Estimated by a model fitted to DFT

Crystal & Space group & Case & Functional & Migration barrier [eV] \\
\hline
zinc-blende ZnS & F$\bar{4}$3m & diffusion of the Nb$_{Zn}$-Vac$_{Zn}$ complex, q = +1 & ML-estimated DFT-r2SCAN & 1.72 \\